# Surrogate-model predictions for possibly hypothetical materials (not calculations)

LiPbZnTaO6 (R3), oxygen-site fluorine (FO); ML-HSE06 (remark: further charges may be stable); E(0/−1) - E_VBM 2.9 eV
Sc5In2Bi (I4/mcm); ML-HSEsol; heat of formation -0.5 eV atom⁻¹